Machine-learning estimates (not calculations):

According to ML-r2SCAN+rVV10, trigonal YSm2Se3 (space group No. 164) has a bulk modulus B of 83 GPa.
At the ML-r2SCAN level, orthorhombic Ni2Mn2LuLi4Ba (space group No. 44) shows a bulk modulus B of 36 GPa.
According to ML-r2SCAN+U, tetragonal Fe3Ag4O10 (space group No. 139) has a bulk modulus B of 153 GPa.
According to ML-r2SCAN, orthorhombic Pd12Re3CoV5Hf (space group No. 47) has a bulk modulus B of 201 GPa.